This document contains no calculations or measurements, only machine-learned estimates of what each named method would give. Some random noise has been added.

ML-predicted HSE binding energy for neutral defects (positive means attraction) for the (Sr_Ge + C_Ge) complex in germanium: 1.2 eV.
The ML-predicted HSE pair binding energy (positive = bound) for neutral pair from neutral constituents for C on Si's site next to interstitial Mo in diamond cubic Si (Fd-3m) is about 0.4 eV.
At the ML-predicted HSE level, the Eb for neutral defects (> 0 is attractive) for a Ca–Na defect pair (Ca_Ge–Na_Si) in zincblende Si0.5Ge0.5 (an ordered alloy) is 3.0 eV.
Evaluating the binding energy E<sub>b</sub> (neutral pair from neutral constituents, isolated defects minus complex) for interstitial Fe next to interstitial Nb in zinc-blende SiGe (F-43m, an ordered alloy) with ML-predicted HSE gives 1.22 eV.
The ML-predicted HSE data give the binding energy (positive if they attract) (between neutral defects) for the Cd-Ta pair (Cd_Si–Ta_i) in zinc-blende Si0.5Ge0.5 (No. 216, compositionally ordered alloy) as 1.5 eV.
The sequential binding energy (energy with which the preformed neutral cluster holds one further neutral interstitial) obtained with ML-predicted HSE for an interstitial Hf atom trapped by a vacancy whose nearest neighbours include two Be in α-germanium is about 3.14 eV.
Q: What is the ML-predicted HSE binding energy for neutral pair from neutral constituents (energy cost of separating the pair) for a Ru–Zn defect pair (Ru_Ge–Znᵢ) in α-Ge? A: 1.9 eV.
The entry for the Nb_i defect added to a dopant-vacancy complex of composition Ga4V in silicon (Si) records the ML-predicted HSE incremental binding energy (separate cluster and interstitial minus the combined complex, all neutral) as about 1.79 eV.
